Machine-learning estimates, not calculations

{"formula": "wurtzite ZnO", "case": "vanadium interstitial migration, q=+1", "xc": "ML-DFT (r2SCAN)", "migration barrier [eV]": 1.03}
{"formula": "zinc-blende BAs", "case": "Ta interstitial in the +2 charge state", "xc": "surrogate r2SCAN", "long-range migration barrier [eV]": 2.82}
{"formula": "SiC", "sg": "P63mc", "case": "mobile interstitial In [+3], 4H", "xc": "surrogate r2SCAN", "kinetic barrier to long-range diffusion [eV]": 2.28}
{"formula": "InP", "case": "interstitial Ru atom in the +2 charge state, zinc-blende", "xc": "estimated HSE06", "hopping barrier for long-range diffusion [eV]": 1.39}
{"formula": "GaSb", "sg": "F-43m", "case": "interstitial Ta atom in charge state +2, zinc-blende", "xc": "estimated r2SCAN", "energy barrier for diffusion (excluding formation) [eV]": 1.59}
{"formula": "diamond", "case": "La substituting C and migrating via a C vacancy carrying total charge +1", "xc": "surrogate r2SCAN", "migration enthalpy [eV]": 10.08}
{"formula": "Ge", "sg": "Fd-3m", "case": "Sb migration by the vacancy mechanism, diamond-cubic, on Ge's site, paired with a vacancy of Ge, charge 0", "xc": "estimated r2SCAN", "migration barrier [eV]": 0.92}
{"formula": "CdTe", "sg": "F-43m", "case": "vacancy-mediated Se diffusion, zinc-blende, on Te's site, paired with a vacancy of Te, charge 0", "xc": "ML-predicted r2SCAN", "energy barrier for diffusion (excluding formation) [eV]": 1.66}
{"formula": "ZrO2", "sg": "P21/c", "case": "Se substituting O and migrating via a O vacancy [0], monoclinic", "xc": "ML-estimated HSE06", "activation energy for migration [eV]": 2.91}
{"formula": "BeO", "case": "diffusing Ge interstitials in the 0 charge state, wurtzite", "xc": "estimated HSE06", "diffusion barrier [eV]": 1.04}
{"formula": "ZnSe", "sg": "F-43m", "case": "Pd migration by the interstitial mechanism, zinc-blende, charge 0", "xc": "ML-estimated r2SCAN", "kinetic barrier to long-range diffusion [eV]": 0.43}
{"formula": "BN", "case": "K in interstitial configuration in charge state +1, hexagonal", "xc": "surrogate r2SCAN", "migration energy [eV]": 0.43}
{"formula": "Sc2O3", "case": "+2 state of O-site S with an adjacent O vacancy, bixbyite", "xc": "estimated HSE06", "rate-limiting migration barrier [eV]": 1.95}
{"formula": "SnO2", "sg": "P42/mnm", "case": "Br migration by the interstitial mechanism, rutile, charge +1", "xc": "surrogate r2SCAN", "diffusion barrier [eV]": 0.54}
{"formula": "ZnTe", "case": "interstitial Au atom carrying total charge -1, zinc-blende", "xc": "estimated r2SCAN", "migration energy [eV]": 0.72}
{"formula": "HfO2", "case": "Au_int(+1), monoclinic", "xc": "ML-predicted r2SCAN", "migration barrier [eV]": 2.5}